Ta4NiAl [P4/nbm] by ML-r2SCAN meta-GGA -> elastic tensor component C66 114.3 GPa
CaIr2Si2 (calcium iridium silicide) [I4/mmm, #139] by ML-r2SCAN meta-GGA -> hyperbolic bandwidth 0.000 eV
α-Mg3Sb2(0001)/cubic Xe(100) heterostructure by ML-r²SCAN+rVV10 with HSE06 band edges -> CBO (Mg3Sb2 − Xe) -1.46 eV
Fe3RuO6 (iron ruthenium oxide) [R3, #146] by ML-r²SCAN+U -> spontaneous magnetization 0.603 T
intermetallic MgBiAu2 [I4/mmm, #139] by ML-r2SCAN meta-GGA -> Debye temperature TD 142 K
InSi2Au3Se10 [I422, #97] by ML-r²SCAN shifted to the HSE06 gap + spin-orbit coupling -> static electronic birefringence 0.46
CrCe3S6 [R-3] by ML-r2SCAN meta-GGA (remark: probably metallic, and in good metals electrons carry most of the heat) -> theoretical minimum κL 0.619 W m-1 K-1
Mo2Ir2PtB5 [Imm2] by ML-r2SCAN meta-GGA -> universal anisotropy index A^U 0.166
Ge3HfN4 [Cmmm, #65] by ML-r2SCAN meta-GGA -> bulk modulus 175 GPa
NdMn6Si2B3 [I4/mmm] by ML-r2SCAN meta-GGA -> bulk modulus 126 GPa
Ba2GeTe3 [Immm, #71] by ML-r²SCAN+rVV10 -> transverse speed of sound 1.87 km/s
BaSr2(CO3)2F2 [Cmcm] by ML-r²SCAN + spin-orbit coupling -> valence-band linear Rashba/Dresselhaus spin-splitting coefficient 0.0000 eV Å